ML estimates for possibly hypothetical materials

When Li9MgSi2 (lithium magnesium silicide) (space group P4/mmm, No. 123) is calculated with ML-r2SCAN, the C13 is 11 GPa.
When Li2CdBr4 (lithium cadmium bromide) (space group Pnma, No. 62) is calculated with ML-r2SCAN, the specific isochoric heat capacity cv at T = 298 K is 0.37 kJ/(kg K).
We ran ML-r2SCAN on the Ba-Ni-In compound Ba3Ni2In9 (space group Immm, No. 71) and found that its mean imaginary part of the interband dielectric function from 800 to 2500 nm is 38.
We ran ML-r2SCAN+U on V2OBr3 (space group P2_1/m, No. 11) and found that its first-order pressure coefficient of the electronic gap is -15 meV/GPa.
When the fluorite-structured ThO2(110)–Au(001) interface is calculated with ML-r2SCAN+rVV10, the metal–substrate distance is 2.7 Å.
When Ba3CdCu2O6 (barium cadmium copper oxide) (space group Cm, No. 8) is calculated with ML-r2SCAN, the vibrational zero-point energy is 44 meV/atom.
We ran ML-r2SCAN on Ac3RuO7 (actinium ruthenium oxide) (space group C222_1, No. 20) (evaluated at temperature T = 300 K) and found that its frequency at 50% cumulative lattice thermal conductivity is 40 cm⁻¹.
We ran ML-r2SCAN+rVV10 on InAsS4 (space group P2/m) (at 300 K) and found that its κ-weighted median phonon relaxation time is 10 ps.
We ran ML-r2SCAN on MnNiCu2 (space group I4/mmm) and found that its absorption cross section per unit volume of a small sphere in water from 700 to 1350 nm is 6.3 μm²/μm³.
When Sc6SbSi2I3 (space group C2/m) is calculated with ML-r2SCAN+rVV10, the imaginary dielectric function ε2(633 nm) is 12.
When BaCdTaN3 (barium cadmium tantalum nitride) (space group Pc, No. 7) is calculated with ML-r2SCAN, the total infrared absorption intensity is 7749 km/mol.
We ran ML-r2SCAN+U+rVV10 on W2O5 (space group Pmmn) and found that its highest zone-centre LO frequency is 955 cm⁻¹.
When ZrO(NO3)2 (space group C2/c, No. 15) is calculated with ML-r2SCAN+rVV10 shifted to the HSE06 gap, the direct optical absorption onset E_onset at 1 μm⁻¹ is 5.1 eV.
When CeO2(111) on top of MoO3(100) is calculated with ML-r2SCAN+rVV10, the shortest distance across the interface is 2.8 Å.
When Rb2V4O9 (rubidium vanadium oxide) (space group P4_2/m, No. 84) is calculated with ML-r2SCAN+U, the vm is 2.8 km s⁻¹.
When Cs2RbMoCl6 (cesium rubidium molybdenum chloride) (space group Fm-3m, No. 225) is calculated with ML-r2SCAN+U+rVV10 shifted to the HSE06 gap, the direct optical absorption onset E_onset at 10 μm⁻¹ is 5.1 eV.
We ran ML-HSE06 on GeV2O5 (space group Cmcm, No. 63) and found that its E(lowest non-FM order) − E(FM) is -21 meV per magnetic atom.
We ran ML-r2SCAN+rVV10 on Sr4OI6 (space group P6_3mc, No. 186) and found that its specific isochoric heat capacity cv at T = 298 K is 0.23 kJ/(kg K).
When LiMo2O3(OH) (space group Pc, No. 7) is calculated with ML-r2SCAN+U, the B/G is 2.0.
When Ti6ZnAl2 (space group C2/m) is calculated with ML-r2SCAN, the C12 is 95 GPa.
When FeMn3(VO4)4 (space group Pm, No. 6) is calculated with ML-r2SCAN+U, the mass density is 4.0 g/cm^3.
We ran ML-r2SCAN on Ba2Nb3BSn4 (space group P-4m2, No. 115) and found that its imaginary part of the interband dielectric function at 0.75 eV is 26.
We ran ML-r2SCAN on the Ca-Mg-Al-Pt compound Ca2Mg7AlPt2 (space group P6_3/mmc, No. 194) and found that its real part of the relative permittivity at 633 nm is -12.
When Bi3GaO6 (bismuth gallium oxide) (space group Cmc2_1, No. 36) is calculated with ML-r2SCAN and HSE06, the highest thickness-shear piezoelectric coupling K² is 11 %.
We ran ML-r2SCAN+rVV10 on B8H9IO2 (space group Cmc21) and found that its C12 is 8 GPa.
We ran ML-r2SCAN on CoNiAu14 (space group Amm2) and found that its Fermi-surface rms average of vF is 6.6 ×10⁵ m/s.
We ran ML-HSE06 on NaPa(PO4)2 (space group I-42m, No. 121) and found that its estimated lowest direct energy gap with spin–orbit effects is 4.1 eV.
When SrIn12B6 (space group R-3m) is calculated with ML-r2SCAN, the C13 is 35 GPa.
We ran ML-r2SCAN+D4 on SnReF6 (tin rhenium fluoride) (space group Fm-3m, No. 225) and found that its saturation magnetization is 0.00 T.
When BaHfAu2Ga2 (space group P-6m2) is calculated with ML-r2SCAN, the C33 is 112 GPa.
We ran ML-r2SCAN on ordered Sr0.25Ca0.75SnO3 (space group C2, No. 5) and found that its electron–LO-phonon coupling constant αe is 1.8.
We ran ML-r2SCAN on the Ti-Ta-Ni-Co compound TiTaNiCo (space group F-43m, No. 216) and found that its estimated Eg (with SOC) is 0.0 eV.